formula	space group	theory	ε$_{s}$
CsInCdO$_{3}$	P$\bar{1}$	ML-r2SCAN and r2SCAN+rVV10	9.7
Mg3In2Te6	R3	ML-r2SCAN and r2SCAN+rVV10	9.3